# ML estimates for real and hypothetical materials (not first-principles results)

1. β-Al$_{0.5}$In$_{0.25}$Ga$_{1.25}$O$_{3}$/β-Al$_{x}$In$_{1-x}$GaO$_{3}$ (x = 0.75) heterojunction grown on β-Al$_{0.25}$Ga$_{1.75}$O$_{3}$(010): an ML model of a dielectric-dependent hybrid with spin–orbit coupling (remark: this method failed a lab check) valence-band offset (β-Al$_{0.5}$In$_{0.25}$Ga$_{1.25}$O$_{3}$ minus β-Al$_{0.75}$In$_{0.25}$GaO$_{3}$) 0.08 eV
2. lithium niobium oxide Li$_{7}$Nb$_{8}$O$_{24}$ (P1, no. 1): ML-r2SCAN incompressibility 112 GPa
3. Ag$_{3}$Cs$_{6}$S$_{8}$Se$_{4}$V$_{3}$ (C2/m, no. 12): ML-r2SCAN+rVV10 valence-band hole effective mass 2.22 m_0
4. FeGeO$_{3}$ (C2/c, no. 15), (001) facet, from the bulk band edges: ML-r2SCAN+U VBM depth below vacuum 5.26 eV
5. a-HfO$_{2}$ with a Lu$_{3}$C metal gate: ML-r2SCAN (remark: a learned potential made the glass; this method failed a lab check) effective workfunction Φ$_{eff}$ 3.32 eV
6. tantalum rhenium molybdenum carbide Ta$_{3}$Re$_{6}$Mo$_{8}$C$_{10}$ (Pmmm, no. 47): ML-r2SCAN enthalpy of formation -0.19 eV/atom
7. monolayer MoTe2 on Au(100): ML-r2SCAN+rVV10 with HSE06 band edges (remark: this method failed a lab check) n-SBH 0.65 eV
8. N-terminated tungsten carbide-structured tantalum nitride (10$\bar{1}$2)/niobium(110) interface: ML-r2SCAN+rVV10 (remark: this method failed a lab check) reversible work per unit area to separate the interface into two free surfaces 4.01 J m⁻²
9. monolayer tin monoxide on a gold(111) electrode: ML-r2SCAN+rVV10 with HSE06 band edges (remark: this method failed a lab check) n-SBH 1.49 eV
10. YRhSb (F-43m): ML-r2SCAN (remark: without LO-TO splitting) ω$_{max}$(Γ) 174 1/cm
11. amorphous Al95F5 at 2.192 g/cm³: ML-r2SCAN+rVV10 (remark: a learned potential made the glass) ΔE$_{form}$ -0.04 eV/atom
12. SrLaLu2Ga3O10 (C2): ML-HSE06 clamped-ion dielectric permittivity ε(∞) 3.70
13. BiS$_{4}$Sb (I4$_{1}$/acd, no. 142): ML-r2SCAN electron effective mass m* 0.52 m_0
14. I$_{6}$K$_{2}$S (P2$_{1}$/c, no. 14): ML-r2SCAN+rVV10 incompressibility 12.7 GPa
15. R$\bar{3}$ CaPdF$_{6}$(01$\bar{1}$2) with a F$\bar{4}$3m indium antimonide (110) overlayer: ML-r2SCAN+rVV10 (remark: this method failed a lab check) work per unit area to separate the interface into two free surfaces 1.41 J m⁻²
16. barium indium rhodium selenide BaInRhSe$_{4}$ (P4/nbm, no. 125): ML-r2SCAN incompressibility 37.0 GPa
17. cobalt iron oxide Co$_{2}$Fe$_{4}$O$_{9}$ (P$\bar{3}$c1, no. 165), (0001) facet: ML-r2SCAN VBM depth below vacuum 5.09 eV
18. aluminum arsenide/GaAs$_{1-x}$Sb$_{x}$ (x = 0.8125) heterojunction grown on InP(001): ML-HSE06 with spin–orbit coupling (remark: this method failed a lab check) valence-band offset (AlAs minus GaAs$_{0.1875}$Sb$_{0.8125}$) -1.15 eV
19. Fm$\bar{3}$m palladium(110) on a Pm$\bar{3}$m barium zirconate (100) substrate: ML-r2SCAN+rVV10 with HSE06 band edges (remark: this method failed a lab check) n-SBH 2.14 eV
20. ScCu contact on zinc oxide (10$\bar{1}$0): ML-r2SCAN interfacial energy σ -4.46 J m⁻²
21. Cl$_{4}$OW (I4, no. 79), N on the O site: ML-DD-RSH-CAM (remark: further charges may be stable) (0/−) level relative to the valence band maximum 2.19 eV
22. Mo$_{3}$Nb$_{6}$Rh$_{5}$ScTe$_{12}$ (C2/m, no. 12): ML-r2SCAN+rVV10 modulus of rigidity 34.8 GPa
23. NiCrO2 (P21/m), at 300 K: ML-r2SCAN+U lattice thermal conductivity κ$_{pure}$ of isotopically pure material 36 W/m-K
24. AgNb5P (P4/mmm), Ag migration by the interstitial mechanism, path: the easiest: ML-r2SCAN on a learned potential's paths E$_{m}$ 0.25 eV